Task: estimate the ML-r2SCAN result for the (100) surface of Hf4C3O [Pm-3m].
Answer: E_vac − EF 2.84 eV